1. Na(110) on AlF3(10−10) (rhombohedral trifluoride structure): ML-r2SCAN+rVV10 (remark: this method failed a lab check) ideal work of separation 0.53 J m⁻²
2. CuAu(101)–LaInO$_{3}$(001) (orthorhombic perovskite structure) interface: ML-r2SCAN+rVV10 (remark: this method failed a lab check) ideal work of separation 1.24 J m⁻²
3. Fe(110) on Li3PO4(010) (lithiophosphate structure): ML-r2SCAN+rVV10 (remark: this method failed a lab check) ideal work of separation 0.74 J m⁻²
4. Re(0001)–BaF$_{2}$(110) (fluorite structure) interface: ML-r2SCAN+rVV10 (remark: this method failed a lab check) ideal work of separation 0.49 J m⁻²
5. Rh(001)–Si-terminated Ti$_{3}$SiC$_{2}$(0001) (312 MAX structure) interface: ML-r2SCAN+rVV10 (remark: this method failed a lab check) ideal work of separation 5.44 J m⁻²
6. Ce(111)–Ti$_{2}$N(111) (anti-rutile structure) interface: ML-r2SCAN+rVV10 (remark: this method failed a lab check) ideal work of separation 2.57 J m⁻²
7. Ru(0001)–CaSnO$_{3}$(001) (orthorhombic perovskite structure) interface: ML-r2SCAN+rVV10 (remark: this method failed a lab check) ideal work of separation 2.27 J m⁻²
8. Co(0001)–MgTiO$_{3}$(10$\bar{1}$4) (ilmenite structure) interface: ML-r2SCAN+rVV10 (remark: this method failed a lab check) ideal work of separation 1.19 J m⁻²
9. CoAl(110)–Zr-terminated SrZrO$_{3}$(101) (orthorhombic perovskite structure) interface: ML-r2SCAN+rVV10 (remark: this method failed a lab check) ideal work of separation 1.53 J m⁻²
10. TiN(001) on VN(110) (rock salt structure): ML-r2SCAN+rVV10 (remark: this method failed a lab check) ideal work of separation 2.51 J m⁻²
11. Ru(0001)–YAlO$_{3}$(010) (orthorhombic perovskite structure) interface: ML-r2SCAN+rVV10 (remark: this method failed a lab check) ideal work of separation 2.20 J m⁻²
12. Mo(110) on Ni2B(101) (CuAl2 structure): ML-r2SCAN+rVV10 (remark: this method failed a lab check) ideal work of separation 4.96 J m⁻²
13. Al(111)–SrO(110) (rock salt structure) interface: ML-r2SCAN+rVV10 (remark: this method failed a lab check) ideal work of separation 1.54 J m⁻²
14. Sr(111)–LiTaO$_{3}$(11$\bar{2}$0) (lithium niobate structure) interface: ML-r2SCAN+rVV10 (remark: this method failed a lab check) ideal work of separation 1.44 J m⁻²
15. CuPd(110)–LaOCl(001) (matlockite structure) interface: ML-r2SCAN+rVV10 (remark: this method failed a lab check) ideal work of separation 0.64 J m⁻²
16. Tl(0001)–WB(110) (α-MoB structure) interface: ML-r2SCAN+rVV10 (remark: this method failed a lab check) ideal work of separation 1.42 J m⁻²
17. Tl(0001)–C-terminated W$_{2}$C(110) (ζ-Fe2N structure) interface: ML-r2SCAN+rVV10 (remark: this method failed a lab check) ideal work of separation 1.38 J m⁻²
18. AgMg(110)–TaN-terminated TaN(0001) (ε-TaN structure) interface: ML-r2SCAN+rVV10 (remark: this method failed a lab check) ideal work of separation 2.06 J m⁻²
19. Al(111)–NiGe(111) (MnP structure) interface: ML-r2SCAN+rVV10 (remark: this method failed a lab check) ideal work of separation 2.19 J m⁻²
20. Na(110)–BN(0001) (layered boron nitride structure) interface: ML-r2SCAN+rVV10 (remark: this method failed a lab check) ideal work of separation 0.20 J m⁻²
21. Tl(0001) on NiSi(210) (MnP structure): ML-r2SCAN+rVV10 (remark: this method failed a lab check) ideal work of separation 1.49 J m⁻²
22. Na(110)–B-terminated ZrB$_{2}$(0001) (aluminium diboride structure) interface: ML-r2SCAN+rVV10 (remark: this method failed a lab check) ideal work of separation 2.49 J m⁻²
23. Na(110) on CoSi(110) (FeSi structure): ML-r2SCAN+rVV10 (remark: this method failed a lab check) ideal work of separation 1.46 J m⁻²
24. Cu(001) on V-ended SrVO3(001) (cubic perovskite structure): ML-r2SCAN+rVV10 (remark: this method failed a lab check) ideal work of separation 1.41 J m⁻²
25. Tl(0001)–CaF$_{2}$(110) (fluorite structure) interface: ML-r2SCAN+rVV10 (remark: this method failed a lab check) ideal work of separation 0.36 J m⁻²
26. Bi(0001)–Ti-terminated Ti$_{2}$AlC(0001) (211 MAX structure) interface: ML-r2SCAN+rVV10 (remark: this method failed a lab check) ideal work of separation 1.96 J m⁻²
27. Ru(0001)–Ga$_{2}$O$_{3}$(0001) (corundum structure) interface: ML-r2SCAN+rVV10 (remark: this method failed a lab check) ideal work of separation 1.54 J m⁻²
28. Sc(0001) on MoO2(100) (tugarinovite structure): ML-r2SCAN+rVV10 (remark: this method failed a lab check) ideal work of separation 3.97 J m⁻²
29. Fe(110)–Ti-terminated Ti$_{5}$Si$_{3}$(10$\bar{1}$1) (Mn5Si3 structure) interface: ML-r2SCAN+rVV10 (remark: this method failed a lab check) ideal work of separation 3.89 J m⁻²
30. Ru(0001)–Al$_{2}$SiO$_{5}$(001) (andalusite structure) interface: ML-r2SCAN+rVV10 (remark: this method failed a lab check) ideal work of separation 1.12 J m⁻²
31. Mo(110)–Nb-terminated NbB$_{2}$(0001) (aluminium diboride structure) interface: ML-r2SCAN+rVV10 (remark: this method failed a lab check) ideal work of separation 5.63 J m⁻²
32. Al$_{3}$Sc(111)–CoSi(110) (FeSi structure) interface: ML-r2SCAN+rVV10 (remark: this method failed a lab check) ideal work of separation 2.62 J m⁻²